Estimates from a network trained on simulations for real and hypothetical materials (not simulated directly):

LiBeN (P21/c); ML-r²SCAN; electron density of states mass: 0.78 m_e
monoclinic Sn<sub>2</sub>Al<sub>2</sub>CuAs<sub>5</sub> (C2, monoclinic); ML-r2SCAN+rVV10; electron density of states mass: 0.092 m_e
monoclinic TlGdC<sub>2</sub>O<sub>6</sub> (C2/c, monoclinic); ML-r²SCAN; electron density of states mass: 22.8 m_e
Cu2MnF8 (Fmm2); ML-r2SCAN+U; electron density of states mass: 5.1 m_e
orthorhombic SbIr<sub>3</sub>OF<sub>10</sub> (Cmcm, orthorhombic); ML-r2SCAN+rVV10; electron density of states mass: 6.3 m_e
monoclinic CoBiRbCl<sub>6</sub> (C2, monoclinic); ML-r2SCAN+U+rVV10; electron density of states mass: 15.4 m_e
tetragonal AuSrF<sub>5</sub> (P-4, tetragonal); ML-r2SCAN+U; electron density of states mass: 17.0 m_e
Na2LiNd3C6O18 (P-1); ML-r²SCAN; electron density of states mass: 5.0 m_e